Output of a DFT surrogate for possibly hypothetical materials.

Crystal; Symmetry; Functional; Tr(κ_L)/3 of the isotopically pure material at 300 K (BTE, r2SCAN functional) [W/mK]
Ga3AlSb4; #121; ML-r²SCAN+rVV10; 37